Surrogate-model predictions (not calculations):

ML-r²SCAN+rVV10 with HSE06 band edges predicts that RhF3(01-12) (R-3c) on a ScTaO4(010) (P2/c) substrate has a valence offset (film less substrate) of 0.16 eV.
ML-DFT-r2SCAN gives Sc6Ag5 (space group R-3m) a plasma frequency of 2.88 eV.
ML-DFT-r2SCAN gives Cu alloyed with Se (T = 850 K) a free energy of segregation to grain boundaries of -0.78 eV.
ML-DFT-r2SCAN predicts that MgAlInO4 (space group P42/mnm) has an electronic permittivity of 3.44.
ML-DFT-r2SCAN predicts that YMg (space group Cmcm) has a formation energy of -0.05 eV/atom.
ML-DFT-r2SCAN gives SiTaON glass (19.9 at.% Si, 13.3 at.% Ta, 54.8 at.% O and 12 at.% N) (remark: a learned potential made the glass) an estimated gap with tail states of 2.74 eV.
ML-r²SCAN+rVV10 gives Sr5In2P6 (space group Pbam) (at 300 K) an isotopically pure lattice thermal conductivity of 3.07 W/(m K).
ML-r²SCAN+U gives MgAu5S8 (space group I-4m2) (remark: without LO-TO splitting) a highest zone-center phonon frequency of 399 cm-1.